{"compound": "Cs2MgMnI6", "space_group": "P-3m1", "method": "ML-r2SCAN meta-GGA", "average electron effective mass [m₀]": 2.03}